Compound  Symmetry  System  Method  Remark  Result
Y3Mg14Ga4CuPd12  Pm  -  ML-r2SCAN  -  compression modulus 86 GPa
LiAl10Zn3In8  P63mc  Al and In on each other's sites, charge: 0  ML-r2SCAN  -  swap energy ΔE_swap for two nearby atoms -0.09 eV
FeSi (110)/zinc-blende MgS (100)  -  -  ML-r²SCAN+rVV10  this method failed a lab check  separation work 1.15 J/m²
a-Al-Si-B-Y-O-N (cation ratio Al:Si:B:Y = 52:36:6:6, N/(N+O) = 0.5)  -  -  ML-r²SCAN with HSE06's shift  a learned potential made the glass; this method failed a lab check  estimated Tauc gap 4.77 eV